Estimated by a model fitted to DFT

{"compound": "polar orthorhombic HfO2", "space_group": "Pca2_1, orthorhombic", "system": "hafnium-site silicon adjacent to the carbon interstitial", "method": "estimated hybrid DFT (HSE06)", "binding energy (energy released on pairing) for Fermi level in the middle of the gap [eV]": 2.38}
{"compound": "alpha-GaN", "system": "nitrogen-site carbon adjacent to gallium-site yttrium", "method": "ML-predicted hybrid DFT (HSE06)", "binding energy (energy released on pairing) for neutral pair from neutral constituents [eV]": 0.18}
{"compound": "β-N4Si3", "system": "C_i migration, q=-2", "method": "ML-DFT (r2SCAN)", "migration barrier [eV]": 1.02}
{"compound": "HfZrO4", "space_group": "Pc", "system": "Ga on Hf's site next to La on Hf's site, an ordered alloy", "method": "ML-hybrid DFT (HSE06)", "binding energy (energy released on pairing) for neutral pair from neutral constituents [eV]": 1.11}
{"compound": "alpha-Al2O3", "system": "aluminum-site molybdenum adjacent to aluminum-site titanium", "method": "estimated hybrid DFT (HSE06)", "binding energy (energy released on pairing) for neutral pair from neutral constituents [eV]": 0.43}
{"compound": "bixbyite O3Y2", "system": "P_i migration, q=+5", "method": "surrogate DFT (r2SCAN)", "migration barrier [eV]": 2.88}
{"compound": "alpha-quartz O2Si", "system": "silicon-site iron adjacent to the lithium interstitial", "method": "surrogate hybrid DFT (HSE06)", "binding energy (energy released on pairing) for Fe_Si⁰ + Li_i⁺¹ -> (Fe_Si–Li_i)⁺¹ [eV]": 0.15}
{"compound": "zinc-blende GaP", "system": "Ru_i migration, q=0", "method": "ML-predicted hybrid DFT (HSE06)", "migration barrier [eV]": 0.92}
{"compound": "wurtzite OZn", "system": "zinc-site copper adjacent to zinc-site yttrium", "method": "ML-hybrid DFT (HSE06)", "remark": "shallow levels aren't counted", "donor ionization energy (+1/0) [eV]": 0.3}
{"compound": "4H-CSi", "system": "silicon-site barium adjacent to silicon-site vanadium", "method": "ML-predicted hybrid DFT (HSE06)", "binding energy (energy released on pairing) for Ba_Si⁰ + vanadium_Si⁰ -> (Ba_Si–vanadium_Si)⁰ [eV]": 1.06}
{"compound": "β-Ga2O3", "space_group": "C2/m", "system": "Al on Ga's site next to interstitial Cu", "method": "ML-estimated hybrid DFT (HSE06)", "binding energy (energy released on pairing) for Fermi level at the conduction band minimum [eV]": 0.12}
{"compound": "cubic O3Sc2", "space_group": "Ia-3, cubic", "system": "scandium-site magnesium adjacent to the lithium interstitial", "method": "ML-predicted hybrid DFT (HSE06)", "remark": "shallow levels aren't counted", "donor ionization energy (+1/0) [eV]": 5.28}